Estimated by a model fitted to DFT

At the ML-r²SCAN+rVV10 level, NbB(111) deposited on TaNi2(001) shows a work of separation of 4.76 J/m².

At the ML-r²SCAN+rVV10 level, HfIr3(110) deposited on AuSn(0001) shows a work of separation of 3.47 J/m².

According to ML-r²SCAN+rVV10, ScPd3(100) deposited on NiSi2(110) has a work of separation of 3.32 J/m².

At the ML-r²SCAN+rVV10 level, TiN(100) deposited on BeO2H2(001) (remark: this method failed a lab check: work of separation) shows a work of separation of 0.53 J/m².

At the ML-r²SCAN+rVV10 level, TaC(100) deposited on As(0001) shows a work of separation of 0.99 J/m².

At the ML-r²SCAN+rVV10 level, Ibam SiSe2(100) on Pnna BiNbO4(010) shows a work of separation of 0.18 J/m².

According to ML-r²SCAN+rVV10, P63/mmc Mg(0001) on P-3m1 CaMg2N2(0001) (remark: this method failed a lab check: work of separation) has a work of separation of 0.8 J/m².

At the ML-r²SCAN+rVV10 level, Ir(111) deposited on Sr2Si(010) (remark: this method failed a lab check: work of separation) shows a work of separation of 3.37 J/m².

At the ML-r²SCAN+rVV10 level, YGe(111) deposited on PtS(101) (remark: this method failed a lab check: work of separation) shows a work of separation of 2.07 J/m².

At the ML-r²SCAN+rVV10 level, Pm-3m ScPd3(111) on P42/mnm TaO2(101) shows a work of separation of 2.76 J/m².

According to ML-r²SCAN+rVV10, F-43m NiMnSb(111) on R-3m PdCoO2(01-12) has a work of separation of 2.95 J/m².

At the ML-r²SCAN+rVV10 level, Ba3MgNb2O9(10-12) deposited on Ge(110) shows a work of separation of 1.08 J/m².

At the ML-r²SCAN+rVV10 level, Fm-3m Ir(111) on I41md NbAs(103) shows a work of separation of 3.29 J/m².

According to ML-r²SCAN+rVV10, TaN(11-20) [P-62m] deposited on NbRh3(100) has a work of separation of 3.7 J/m².

According to ML-r²SCAN+rVV10, V(100) deposited on TiSe2(0001) has a work of separation of 2.46 J/m².

According to ML-r²SCAN+rVV10, P63/mmc Mg(10-10) on I4/mcm Ir3Si(101) has a work of separation of 3.46 J/m².

At the ML-r²SCAN+rVV10 level, YMg(100) deposited on Pd7Se4(010) shows a work of separation of 4.09 J/m².

At the ML-r²SCAN+rVV10 level, Pm-3m NbRh3(110) on Pm-3n V3Ge(110) shows a work of separation of 6.2 J/m².

At the ML-r²SCAN+rVV10 level, Pd(111) in contact with Sn-terminated Zr2SnC(0001) (remark: this method has passed no lab check, and failed one on pairs that react) shows a work of separation of 3.81 J/m².

According to ML-r²SCAN+rVV10, Pd2Ge(11-21) deposited on trigonal GeO2(10-10) (remark: this method failed a lab check: work of separation) has a work of separation of 2.14 J/m².

At the ML-r²SCAN+rVV10 level, P41212 Ti5Si4(001) on Fm-3m LaBi(100) shows a work of separation of 1.7 J/m².

According to ML-r²SCAN+rVV10, HfMo2(110) deposited on Pa(110) has a work of separation of 4.22 J/m².

At the ML-r²SCAN+rVV10 level, Rb2P3(111) deposited on rhombohedral MoS2(0001) shows a work of separation of 0.46 J/m².

At the ML-r²SCAN+rVV10 level, cubic ZrO2(110) deposited on Cu2GeS3(010) shows a work of separation of 1.49 J/m².

At the ML-r²SCAN+rVV10 level, Al(110) deposited on Cu2O(110) (remark: this method failed a lab check: work of separation) shows a work of separation of 2.55 J/m².

At the ML-r²SCAN+rVV10 level, Cr3C(001) deposited on bcc W(100) shows a work of separation of 6.02 J/m².

At the ML-r²SCAN+rVV10 level, P-3m1 Ni2In3(0001) on P21/c As2S3(010) (remark: this method failed a lab check: work of separation) shows a work of separation of 0.5 J/m².

According to ML-r²SCAN+rVV10, YB2(10-10) deposited on ZnO(0001)A (remark: this method failed a lab check: work of separation) has a work of separation of 3.8 J/m².

According to ML-r²SCAN+rVV10, Ca(111) deposited on BeTe(110) (remark: this method failed a lab check: work of separation) has a work of separation of 0.87 J/m².

According to ML-r²SCAN+rVV10, Ti(0001) in contact with YF3(111) (remark: this method failed a lab check: a work of adhesion's change between two substrates) has a work of separation of 1.34 J/m².

According to ML-r²SCAN+rVV10, P42/nmc Nb4O5(100) on Fm-3m Pb(100) has a work of separation of 1.75 J/m².

According to ML-r²SCAN+rVV10, I4/m Ti5Se4(110) on I4/mmm Sr2TiO4(001) (remark: this method failed a lab check: work of separation) has a work of separation of 0.87 J/m².